Approximate values from a learned model for materials that may not exist:

Compound; Symmetry; System; Method; Remark; Result
Bi15Se63Te22 glass; -; -; ML-DFT (r2SCAN); a learned potential made the glass; static dielectric constant ε0 23.1
copper manganese telluride CuMn2Te2; No. 99; -; ML-DFT (r2SCAN); -; modulus of elasticity in shear 17.9 GPa
gold(100) contact to single-layer tin selenide; -; -; ML-r2SCAN+rVV10; -; work per unit area to rigidly separate the interface 1.02 J m⁻²
CaZn4O5; P213; -; ML-DFT (r2SCAN); -; modulus of elasticity in shear 30.4 GPa
TiCo2 on Si(001); -; -; ML-r2SCAN with HSE06 band edges; this method failed a lab check; Schottky barrier height for electrons 0.46 eV
BaxPb1−xTiO3 (x = 0.5)/AgTaxNb1−xO3 (x = 0.5) interface on a (001) Ba0.5Pb0.5TiO3 substrate; -; -; an ML model of a dielectric-dependent hybrid + SOC; this method failed a lab check; valence band lineup (Ba0.5Pb0.5TiO3 measured from AgTa0.5Nb0.5O3) 0.23 eV
MgHg3Ge4F24(2-1-13) surface; No. 148; -; ML-DFT (r2SCAN); -; surface energy 0.39 J m⁻²
Si0.65La0.3B0.05OxNy glass (N/(N+O) = 0.19); -; -; ML-r2SCAN+rVV10; a learned potential made the glass; dens. 3.91 g/cm³
Ca2Si; Fm-3m; temperature: 300; ML-DFT (r2SCAN); -; lattice contribution to the thermal conductivity at room temperature (directional average, single isotope per element, r2SCAN + BTE) 8.9 W m⁻¹ K⁻¹
Fm-3m Pd(111) on P6/mmm ScB2(10-11); -; -; ML-r2SCAN+rVV10; this method failed a lab check; ideal work of separation (W_sep) 4.17 J m⁻²
Zn4As2O9; No. 4; As monovacancy; ML-hybrid DFT (HSE06); further charges may be stable; transition level ε(-1/0) measured from the VBM 2.27 eV
hafnium zirconium germanide Hf2Zr3Ge5; No. 62; -; ML-r2SCAN, quasi-harmonic to first order; -; αV/3 at room temperature (r2SCAN) 9.6 ppm/°C
scandium indium gallium oxide Sc15In32GaO72; No. 143; -; ML-DFT (r2SCAN); -; modulus of elasticity in shear 74 GPa
NiAlP2S6; P-31c; -; ML-r2SCAN+rVV10, quasi-harmonic to first order; -; αV/3 at room temperature (r2SCAN) 11.8 ppm/°C
magnesium iron indium nitride Mg3FeInN4; No. 60; (110) slab, from the bulk band edges; ML-hybrid DFT (HSE06); -; VBM depth below vacuum 4.60 eV
thallium palladium titanium oxide TlPd2TiO5; No. 14; -; ML-DFT (r2SCAN); -; estimated energy band gap 0.09 eV
3C-SiC(100) with a rhodium silicide overlayer; -; -; ML-DFT (r2SCAN); -; areal energy density of the interface 1.64 J m⁻²
yttrium disilicide (103) [I4_1/amd]/Te2SO7(110) [Pmn2_1] contact; -; -; ML-r2SCAN+rVV10 with HSE06 band edges; this method failed a lab check; Schottky barrier height for electrons 2.01 eV
scandium tantalate (ScTaO4); No. 13; (111) slab; ML-r2SCAN+U; -; surface energy 1.21 J m⁻²
Pd4Se(100) [P-42_1c]/barium selenide (100) [Fm-3m] contact; -; -; ML-r2SCAN+rVV10 with HSE06 band edges; this method failed a lab check; Schottky barrier height for electrons 1.04 eV
Y2Si3Ru4; No. 166; -; ML-DFT (r2SCAN); -; incompressibility 167 GPa
Ti3Pd5 on Ga2AsSb(110); -; -; ML-DFT (r2SCAN); -; areal energy density of the interface 0.19 J m⁻²
Zr2Al16Fe3Rh4 intermetallic; No. 215; -; ML-DFT (r2SCAN); -; estimated energy band gap 0.00 eV
SrSc3Mn3AlB16Mo8; No. 35; -; ML-DFT (r2SCAN); -; modulus of elasticity in shear 144 GPa